Values estimated by a neural network for materials that may not exist (not simulated directly)

Crystal; Space group; System; Method; Remark; Result
K3BAs2; C2/c; thulium atom occupying a potassium lattice site, under the most favorable growth conditions for the defect; ML-r²SCAN+rVV10 with HSE06 band edges; further charges may be stable; defect formation enthalpy with the Fermi energy at midgap 3.09 eV
ScCu3Te3; R-3; bismuth atom occupying a copper lattice site, under the most favorable growth conditions for the defect; ML-r²SCAN+rVV10 with HSE06 band edges; further charges may be stable; defect formation enthalpy with the Fermi energy at midgap 2.21 eV
molybdic anhydride; Pbcn; molybdenum vacancy defect, under the most favorable growth conditions for the defect; ML-r²SCAN with HSE06 band edges; further charges may be stable; defect formation enthalpy with the Fermi energy at midgap 7.05 eV
Na2KBO3; Pmmn; nitrogen atom occupying an oxygen lattice site, under the most favorable growth conditions for the defect; ML-r²SCAN with HSE06 band edges; further charges may be stable; defect formation enthalpy with the Fermi energy at midgap 1.45 eV
BeCdS2; Pna2_1; fluorine atom occupying a sulfur lattice site, under the most favorable growth conditions for the defect; ML-r²SCAN with HSE06 band edges; further charges may be stable; defect formation enthalpy with the Fermi energy at midgap 1.33 eV
BeZn3Te4; P-43m; hydrogen interstitial, under the most favorable growth conditions for the defect; ML-r²SCAN+rVV10 with HSE06 band edges; further charges may be stable; defect formation enthalpy with the Fermi energy at midgap 1.63 eV
cadmium(II) telluride; P6_3mc; lithium atom occupying a cadmium lattice site; an ML model of the study of a defect (r²SCAN+rVV10, against HSE06's band edges, with one trapped carrier's self-interaction removed); further charges may be stable; defect formation energy at mid-gap under the most favorable growth conditions 0.16 eV
BeZnTe2; P-4m2; hydrogen interstitial; an ML model of the study of a defect (r²SCAN, against HSE06's band edges); further charges may be stable; defect formation energy at mid-gap under the most favorable growth conditions 1.63 eV
GaInCuAgTe4; I-4; gold interstitial; an ML model of the study of a defect (r²SCAN+rVV10, against HSE06's band edges); further charges may be stable; defect formation energy at mid-gap under the most favorable growth conditions 1.26 eV
Ac3AlO6; Cmc21; interstitial P; an ML model of the study of a defect (r²SCAN, against HSE06's band edges); further charges may be stable; defect formation energy at mid-gap under the most favorable growth conditions 2.97 eV
Ga2GeO5; Cmcm; palladium atom occupying a gallium lattice site, under the most favorable growth conditions for the defect; ML-r²SCAN with HSE06 band edges; further charges may be stable; defect formation enthalpy with the Fermi energy at midgap 0.93 eV
TiCs2Se4; C2/m; cesium antisite on the titanium site, under the most favorable growth conditions for the defect; ML-r²SCAN+rVV10 with HSE06 band edges; further charges may be stable; defect formation enthalpy with the Fermi energy at midgap 2.12 eV
Sc2YSb3; F-43m; scandium antisite on the antimony site, under the most favorable growth conditions for the defect; ML-r²SCAN+rVV10 with HSE06 band edges; further charges may be stable; defect formation enthalpy with the Fermi energy at midgap 2.76 eV
AlGaCu2Te4; I-4; sodium interstitial, under the most favorable growth conditions for the defect; ML-r²SCAN+rVV10 with HSE06 band edges; further charges may be stable; defect formation enthalpy with the Fermi energy at midgap 1.70 eV
Ta16TiBa7O48; P-31m; tantalum interstitial, under the most favorable growth conditions for the defect; ML-r²SCAN+rVV10 with HSE06 band edges; further charges may be stable; defect formation enthalpy with the Fermi energy at midgap 3.64 eV
SiTeS; P21/c; Mn on Si's site; an ML model of the study of a defect (r²SCAN+rVV10, against HSE06's band edges); further charges may be stable; defect formation energy at mid-gap under the most favorable growth conditions 1.24 eV
lithium gallium diselenide; P4mm; lithium antisite on the gallium site, under the most favorable growth conditions for the defect; ML-r²SCAN+rVV10 with HSE06 band edges; further charges may be stable; defect formation enthalpy with the Fermi energy at midgap 1.01 eV
BeGeAsP; Cc; As vacancy, in the growth that favours it most; ML-r²SCAN with HSE06 band edges; further charges may be stable; defect formation enthalpy with the Fermi energy at midgap 2.14 eV
Cu6BaGe2S8; Pbcm; bismuth atom occupying a germanium lattice site, under the most favorable growth conditions for the defect; ML-r²SCAN with HSE06 band edges; further charges may be stable; defect formation enthalpy with the Fermi energy at midgap 1.27 eV
GaAl2N3; Cmc21; O on N's site; an ML model of the study of a defect (r²SCAN+rVV10, against HSE06's band edges); further charges may be stable; defect formation energy at mid-gap under the most favorable growth conditions 0.45 eV
ScSbTe3; Pnma; Fe on Sc's site, in the growth that favours it most; ML-r²SCAN+rVV10 with HSE06 band edges; further charges may be stable; defect formation enthalpy with the Fermi energy at midgap 0.47 eV
BiTlSr2O6; C2/m; fluorine atom occupying an oxygen lattice site, under the most favorable growth conditions for the defect; ML-r²SCAN with HSE06 band edges; further charges may be stable; defect formation enthalpy with the Fermi energy at midgap -0.25 eV
AlGaIn2Se6; C2/c; indium vacancy defect, under the most favorable growth conditions for the defect; ML-r²SCAN+rVV10 with HSE06 band edges; further charges may be stable; defect formation enthalpy with the Fermi energy at midgap 1.44 eV
Y2SiO5; C2/c; interstitial H; an ML model of the study of a defect (r²SCAN, against HSE06's band edges); further charges may be stable; defect formation energy at mid-gap under the most favorable growth conditions 1.01 eV